monoclinic Ba₂LaMoO₆ (No. 14) by ML-r2SCAN+U shifted to the HSE06 gap -> long-wavelength index of refraction 2.21